Surrogate-model predictions for materials that may not exist (not first-principles results).

ML-r2SCAN+rVV10 gives Rb3CaAgAsN4 (I-4m2, #119) a colour CIELAB (L*) of 41.